Surrogate-model predictions

| Compound | Case | Theory | Binding energy Eb (isolated defects minus complex) for V_Zn⁰ + Mnᵢ²⁺ -> (V_Zn-Mnᵢ)²⁺ [eV] |
|---|---|---|---|
| zincite (zinc(II) oxide) | (Mnᵢ + V_Zn) complex | ML-predicted HSE06 | 4.3 |